Values estimated by a neural network for real and hypothetical materials (not simulated directly)

When a Te-site vacancy in K₄FeTe₃ [P2₁/m] (at the chemical potential limit most favorable to the defect) is calculated with ML-r2SCAN+rVV10 with HSE06 band edges (remark: further charges may be stable), the formation energy with Fermi level in mid gap is 2.04 eV.
When La on Ca's site in Ca2SiO4 [Pnma] (in the growth that favours it most) is calculated with ML-r2SCAN with HSE06 band edges (remark: further charges may be stable), the formation energy with Fermi level in mid gap is -0.87 eV.
We ran ML-r2SCAN+rVV10 with HSE06 band edges on N at the S position in GeS₂ [P4₂/nmc] (at the chemical potential limit most favorable to the defect) (remark: further charges may be stable) and found that its formation energy with Fermi level in mid gap is 2.56 eV.
When Cl at the O position in In₃AlO₆ [R-3] (at the chemical potential limit most favorable to the defect) is calculated with ML-r2SCAN with HSE06 band edges (remark: further charges may be stable), the formation energy with Fermi level in mid gap is 0.71 eV.
We ran ML-r2SCAN with HSE06 band edges on a Ba-site vacancy in BaTiO₃ [Pm-3m] (at the chemical potential limit most favorable to the defect) (remark: further charges may be stable) and found that its formation energy with Fermi level in mid gap is 1.41 eV.
When vanadium at the W position in ScWN₃ [C2/c] is calculated with an ML model of the study of a defect (r2SCAN, against HSE06's band edges) (remark: further charges may be stable), the defect's formation energy in mid-gap, under the growth that favours it is 1.59 eV.
We ran ML-r2SCAN with HSE06 band edges on Co at the Tl position in TlScGeS₄ [P2₁] (at the chemical potential limit most favorable to the defect) (remark: further charges may be stable) and found that its formation energy with Fermi level in mid gap is 1.17 eV.
When an interstitial P atom in CdZnGe₂As₄ [I-4] is calculated with an ML model of the study of a defect (r2SCAN, against HSE06's band edges) (remark: further charges may be stable), the defect's formation energy in mid-gap, under the growth that favours it is 2.65 eV.